Machine-learning estimates, not calculations

[surrogate HSE06] monoclinic HfO2 (P21/c), Ba on Hf's site next to Sr on Hf's site: binding energy in the neutral charge state = 1.71 eV
[ML-r2SCAN] GaN (P63mc), Na hopping via vacancies, wurtzite, on Ga's site, paired with a vacancy of Ga, charge -5: rate-limiting migration barrier = 2.24 eV
[ML-HSE06] bixbyite In2O3 (Ia-3), nearest-neighbor pair of a Ni atom at an interstitial site and a F interstitial: stabilization energy of the pair in F_i(-1) + Ni_i(+2) → F_i–Ni_i(+1) = 0.99 eV
[ML-predicted HSE06] 4H-SiC, Au_C-O_C pair: binding energy associated with Au_C(-1) + O_C(+2) → Au_C–O_C(+1) = 1.84 eV